## GaAs/AlSb heterojunction grown on GaAs(001)
ML-HSE06 + SOC results
remark: this method failed a lab check
hole barrier from the first layer into the second: -0.71 eV

## MgTe0.875Se0.125/MgTe0.25Se0.75 heterojunction grown on GaSb(001)
ML-HSE06 + SOC results
remark: this method failed a lab check
hole barrier from the first layer into the second: 0.54 eV

## InP/Hg0.1875Zn0.5Cd0.3125Se heterojunction grown on ZnTe(001)
ML-HSE06 + SOC results
remark: this method failed a lab check
hole barrier from the first layer into the second: 0.24 eV

## GaAs0.3125Sb0.6875/GaAs0.8125P0.1875 on In0.25Al0.75P(001)
ML-HSE06 + SOC results
remark: this method failed a lab check
hole barrier from the first layer into the second: 1.02 eV

## Zn0.875Mg0.125S0.4375Se0.5625/Ge0.5Si0.5 heterojunction grown on GaAs(110)
ML-HSE06 + SOC results
remark: this method failed a lab check
hole barrier from the first layer into the second: -1.56 eV

## Al0.5625Ga0.4375As0.4375Sb0.5625/AlAs on InP(001)
ML-HSE06 + SOC results
remark: this method failed a lab check
hole barrier from the first layer into the second: 0.66 eV

## GaAs/GaSb heterojunction grown on GaAs(001)
ML-HSE06 + SOC results
remark: this method failed a lab check
hole barrier from the first layer into the second: -1.13 eV

## Ge0.625Si0.375/In0.375Ga0.625As0.25P0.75 heterojunction grown on Si0.625Ge0.375(110)
ML-HSE06 + SOC results
remark: this method failed a lab check
hole barrier from the first layer into the second: 0.44 eV

## Ga0.75In0.25N/In0.125Al0.625Ga0.25N heterojunction grown on ZnO(10−10)
ML-HSE06 + SOC results
remark: this method failed a lab check
hole barrier from the first layer into the second: 0.39 eV

## Zn0.25Cd0.75S0.5Se0.5/In0.8125Ga0.1875P on InP(001)
ML-HSE06 + SOC results
remark: this method failed a lab check
hole barrier from the first layer into the second: -0.63 eV

## In0.1875Al0.8125As0.5625Sb0.4375/In0.125Al0.1875Ga0.6875As heterojunction grown on InP(001)
ML-HSE06 + SOC results
remark: this method failed a lab check
hole barrier from the first layer into the second: 0.02 eV

## Sn0.0625Ge0.9375/GaSb0.5As0.5 heterojunction grown on InP(001)
ML-HSE06 + SOC results
remark: this method failed a lab check
hole barrier from the first layer into the second: 0.32 eV

## Si0.5Ge0.40625Sn0.09375/Ge0.0625Si0.9375 heterojunction grown on Si(110)
ML-HSE06 + SOC results
remark: this method failed a lab check
hole barrier from the first layer into the second: 0.72 eV

## In0.625Ga0.375As0.4375P0.5625/GaSb0.5As0.5 heterojunction grown on Si0.75Ge0.25(001)
ML-HSE06 + SOC results
remark: this method failed a lab check
hole barrier from the first layer into the second: -0.73 eV

## Ga0.8125Al0.1875P/Ga0.0625Al0.9375P heterojunction grown on GaAs(001)
ML-HSE06 + SOC results
remark: this method failed a lab check
hole barrier from the first layer into the second: 0.46 eV

## Cd0.5Hg0.5S/In0.9375Ga0.0625As0.125P0.875 heterojunction grown on InP(110)
ML-HSE06 + SOC results
remark: this method failed a lab check
hole barrier from the first layer into the second: -0.53 eV

## GaSb/CdSe heterojunction grown on GaAs(001)
ML-HSE06 + SOC results
remark: this method failed a lab check
hole barrier from the first layer into the second: 1.64 eV

## Al0.375Ga0.625As/GaAs0.5625Sb0.4375 on InP(001)
ML-HSE06 + SOC results
remark: this method failed a lab check
hole barrier from the first layer into the second: -0.40 eV

## CdS/AlSb heterojunction grown on AlAs0.5625Sb0.4375(001)
ML-HSE06 + SOC results
remark: this method failed a lab check
hole barrier from the first layer into the second: -1.89 eV

## AlN/In0.0625Al0.3125Ga0.625N heterojunction grown on GaN(0001)
ML-HSE06 + SOC results
remark: this method failed a lab check
hole barrier from the first layer into the second: -0.37 eV

## Al0.1875In0.8125As/Al0.375Ga0.625As0.625Sb0.375 heterojunction grown on GaSb(001)
ML-HSE06 + SOC results
remark: this method failed a lab check
hole barrier from the first layer into the second: -0.34 eV

## ZnTe0.8125S0.1875/GaSb0.9375As0.0625 heterojunction grown on InAs(001)
ML-HSE06 + SOC results
remark: this method failed a lab check
hole barrier from the first layer into the second: -0.76 eV

## Sn/Ge0.8125Si0.1875 heterojunction grown on GaAs0.8125Sb0.1875(110)
ML-HSE06 + SOC results
remark: this method failed a lab check
hole barrier from the first layer into the second: 0.26 eV

## GaSb0.6875As0.3125/Al0.3125In0.6875As heterojunction grown on InP(001)
ML-HSE06 + SOC results
remark: this method failed a lab check
hole barrier from the first layer into the second: 0.69 eV